Machine-learning estimates, not calculations

- ScGe(010) with a VNi3(112) overlayer: surrogate r2SCAN+rVV10 work of separation per unit area 3.1 J m⁻²
- TlAgTe(001) with a FeSe2(010) overlayer: surrogate r2SCAN+rVV10 work of separation per unit area 0.66 J m⁻²
- Co(0001) on Ti2N(110) (anti-rutile structure): surrogate r2SCAN+rVV10 (remark: this method has passed no lab check, and failed one on pairs that react) interface separation energy 3.61 J m⁻²
- P63/mmc Ti(0001) on R-3m B13C2(0001): surrogate r2SCAN+rVV10 work of separation per unit area 6.04 J m⁻²
- LiRhO2(10-14) with a BaGeO3(001) overlayer: surrogate r2SCAN+rVV10 work of separation per unit area 1.21 J m⁻²
- NbSi2(0001) with a MgB2(10-10) overlayer: surrogate r2SCAN+rVV10 work of separation per unit area 3.47 J m⁻²
- P63/mmc Ho(10-11) on P63/mmc AuSn(10-11): surrogate r2SCAN+rVV10 work of separation per unit area 2.96 J m⁻²
- P6/mmm ZrB2(10-11) on R-3m PdCoO2(0001): surrogate r2SCAN+rVV10 work of separation per unit area 4.78 J m⁻²
- R-3m NaHoS2(10-14) on P4/nmm PbClF(001): surrogate r2SCAN+rVV10 work of separation per unit area 0.66 J m⁻²
- P63/mmc Er(0001) on I4/mmm MoSi2(110): surrogate r2SCAN+rVV10 work of separation per unit area 3.62 J m⁻²
- Sr2PdO3(001) with a SrSiO3(11-1) overlayer: surrogate r2SCAN+rVV10 work of separation per unit area 0.44 J m⁻²
- YCo5(10-10) with a MgPd(111) overlayer: surrogate r2SCAN+rVV10 work of separation per unit area 3.22 J m⁻²
- P213 FeSi(110) on F-43m BN(110): surrogate r2SCAN+rVV10 work of separation per unit area 2.01 J m⁻²
- P63/mmc Ti(10-10) on I41/amd LuPO4(100): surrogate r2SCAN+rVV10 (remark: this method failed a lab check: work of separation) work of separation per unit area 1.49 J m⁻²
- HgCdTe2(001) [zincblende (100)] with a rhombohedral CuAlO2(01-12) overlayer: surrogate r2SCAN+rVV10 work of separation per unit area 0.37 J m⁻²
- C2/c Y2GeO5(10-1) on R-3m BaNiF6(11-20): surrogate r2SCAN+rVV10 work of separation per unit area 0.92 J m⁻²
- R-3 Pd20Te7(11-20) on P4/nmm Ba2OTe(001): surrogate r2SCAN+rVV10 (remark: this method failed a lab check: work of separation) work of separation per unit area 0.87 J m⁻²
- Pd(111)/Na2O(111) interface: surrogate r2SCAN+rVV10 (remark: this method failed a lab check: a work of adhesion's change between two substrates) interface separation energy 0.75 J m⁻²
- Sr(001) on ZrSi2(001) (C49 structure): surrogate r2SCAN+rVV10 (remark: this method has passed no lab check, and failed one on pairs that react) interface separation energy 1.52 J m⁻²
- Bi(0001) on C-ended WC(0001) (tungsten carbide structure): surrogate r2SCAN+rVV10 (remark: this method has passed no lab check, and failed one on pairs that react) interface separation energy 1.54 J m⁻²
- C2/m Hf2Te(001) on Pm-3m TmMg(100): surrogate r2SCAN+rVV10 work of separation per unit area 1.87 J m⁻²
- BaSb2O6(10-12) with a BeSe(110) overlayer: surrogate r2SCAN+rVV10 work of separation per unit area 1.05 J m⁻²
- Mo(110)/YPO4(100) interface: surrogate r2SCAN+rVV10 (remark: this method failed a lab check: a work of adhesion's change between two substrates) interface separation energy 1.08 J m⁻²
- BiOF(001) with a BaZnF4(110) overlayer: surrogate r2SCAN+rVV10 work of separation per unit area 0.66 J m⁻²